Every entry in this file is a machine-learned estimate of what the listed functional would return, not a calculated or measured result. Some random noise has been added.

Result for the dopant-decorated vacancy In4V in diamond cubic Si (No. 227) with one zinc atom in an interstitial position attached, ML-predicted HSE06 level, interstitial binding energy (relative to the existing neutral cluster and a distant neutral interstitial, positive if bound): 1.7 eV.
Note that the ML-predicted HSE06 association energy (neutral defects, > 0 is attractive) for the chromium–iron complex (Cr<sub>i</sub>–Fe<sub>Si</sub>) in zinc blende SiGe (atomically ordered alloy) is 2.4 eV.
What does ML-predicted HSE06 give for the binding energy (positive if they attract) (between neutral defects) of a Bi$_{Ge}$-F$_{i}$ pair in zinc-blende SiGe (an ordered alloy)? 1.1 eV.
For interstitial tantalum trapped by a vacancy decorated with two C on adjacent substitutional sites in elemental silicon (Si) (remark: all defects neutral), the incremental interstitial binding energy at the ML-predicted HSE06 level of theory is 4.66 eV.
The table lists the ML-predicted HSE06 binding energy (positive if they attract) (between neutral defects) for the (Ag(Ge) + Ba(Ge)) complex in zinc blende SiGe (ordered alloy phase) as 1.1 eV.
The table lists the ML-predicted HSE06 overall cluster binding energy (all species neutral, positive when more stable than the fully separated parts) for the vacancy-dopant cluster ZnGa3V in diamond-cubic Ge (Fd-3m, No. 227) as about 2.7 eV.
For the binding energy of the complex (positive = bound) for neutral pair from neutral constituents for a Li substitutional neighboring Li in an interstitial position in Si, the ML-predicted HSE06 value is 2.0 eV.
The cumulative binding energy obtained with ML-predicted HSE06 for a cluster of three B and one Be substituted next to a vacancy in diamond cubic Si (remark: all defects neutral) is 2.9 eV.
Density functional theory with ML-predicted HSE06 puts the binding energy of the complex for neutral pair from neutral constituents (isolated defects minus complex) for substitutional Se next to substitutional Hf in diamond-cubic Ge at 2.15 eV.
